According to ML-DD-RSH-CAM, tungsten incorporated on the niobium sublattice in tetragonal lanthanum orthoniobate (LaNbO4) (space group I4_1/a) (remark: further charges may be stable) has a trap level Et − Ev (+1/0) of 5.12 eV. At the ML-HSE06 level, magnesium incorporated on the sodium sublattice in monoclinic HgNa2GeSeS3 (space group Cm) (remark: further charges may be stable) shows a trap level Et − Ev (+1/0) of 2.18 eV. According to ML-r²SCAN with HSE06 band edges, strontium incorporated on the aluminum sublattice in orthorhombic Al2SiO5 (space group Pnma) (remark: further charges may be stable) has a trap level Et − Ev (+1/0) of 0.93 eV. At the ML-r²SCAN+rVV10 with HSE06 band edges level, S on U's site in RbUBS4 (space group P21/m) (remark: further charges may be stable) shows a trap level Et − Ev (+1/0) of 0.50 eV. According to ML-r²SCAN with HSE06 band edges, Sr on Ag's site in Ag2CdZn3Ga2S8 (space group P1) (remark: further charges may be stable) has a trap level Et − Ev (+1/0) of 2.63 eV. According to ML-r²SCAN with HSE06 band edges, Li on Ca's site in CaGe2O5 (space group Pbam) (remark: further charges may be stable) has a trap level Et − Ev (+1/0) of 0.53 eV. At the ML-r²SCAN+rVV10 with HSE06 band edges level, Sr on Cd's site in Cd4TeSe3 (space group R3m) (remark: further charges may be stable) shows a trap level Et − Ev (+1/0) of 0.01 eV. At the ML-r²SCAN with HSE06 band edges level, sulfur incorporated on the nitrogen sublattice in monoclinic Hf4CaN6 (space group C2) (remark: further charges may be stable) shows a trap level Et − Ev (+1/0) of 1.96 eV. At the ML-r²SCAN with HSE06 band edges level, Ho on Y's site in Y2MgNiO6 (space group P21/c) (remark: further charges may be stable; 4f levels left out) shows a trap level Et − Ev (+1/0) of 0.50 eV. At the ML-DD-RSH-CAM level, Rh on In's site in SrIn2O4 (space group Pnma) (remark: further charges may be stable) shows a trap level Et − Ev (+1/0) of 1.86 eV. At the ML-r²SCAN+rVV10 with HSE06 band edges level, F on S's site in SiS2 (space group Ibam) (remark: further charges may be stable) shows a trap level Et − Ev (+1/0) of 1.55 eV. According to ML-HSE06, O vacancy in Mg3ZnO4 (space group Pmmm) (remark: further charges may be stable) has a trap level Et − Ev (+1/0) of 2.77 eV. According to ML-HSE06, sulfur incorporated on the fluorine sublattice in orthorhombic platinum(IV) fluoride (PtF4) (space group Fdd2) (remark: further charges may be stable) has a trap level Et − Ev (+1/0) of 0.77 eV. At the ML-HSE06 level, dysprosium incorporated on the zinc sublattice in zinc orthosilicate-II (remark: further charges may be stable; 4f levels left out) shows a trap level Et − Ev (+1/0) of 4.73 eV. According to ML-r²SCAN+rVV10 with HSE06 band edges, Sm on Ba's site in BaYCuSe3 (space group Cmcm) (remark: further charges may be stable; 4f levels left out) has a trap level Et − Ev (+1/0) of 1.74 eV. According to ML-r²SCAN with HSE06 band edges, strontium incorporated on the gallium sublattice in monoclinic Cr2GaRbO8 (space group C2/m) (remark: further charges may be stable) has a trap level Et − Ev (+1/0) of 0.84 eV. According to ML-DD-RSH-CAM, O vacancy in Sr11CdV24O72 (space group Pm) (remark: further charges may be stable) has a trap level Et − Ev (+1/0) of 4.63 eV. At the ML-DD-RSH-CAM level, Li on Zn's site in MgZnO2 (space group P3m1) (remark: further charges may be stable) shows a trap level Et − Ev (+1/0) of 1.19 eV. At the ML-HSE06 level, interstitial H in MoSeS (space group R3m) (remark: further charges may be stable) shows a trap level Et − Ev (+1/0) of 1.02 eV. At the ML-HSE06 level, europium incorporated on the copper sublattice in orthorhombic Cu2K2SeS (space group Amm2) (remark: further charges may be stable) shows a trap level Et − Ev (+1/0) of 1.85 eV. At the ML-HSE06 level, a vacant zirconium site in orthorhombic ordered Hf0.5Zr0.5Se2 (space group Cmmm) (remark: further charges may be stable) shows a trap level Et − Ev (+1/0) of 0.07 eV. At the ML-r²SCAN with HSE06 band edges level, nitrogen on the tungsten site in cubic WAl2N4 (space group Fd-3m) (remark: further charges may be stable) shows a trap level Et − Ev (+1/0) of 1.43 eV. According to ML-HSE06, a vacant oxygen site in orthorhombic yttrium tungstate (Y2W3O12) (space group Pba2) (remark: further charges may be stable) has a trap level Et − Ev (+1/0) of 3.86 eV. According to ML-DD-RSH-CAM, antimony incorporated on the tin sublattice in rhombohedral stannic sulfide (SnS2) (space group R-3m) (remark: further charges may be stable) has a trap level Et − Ev (+1/0) of 1.75 eV.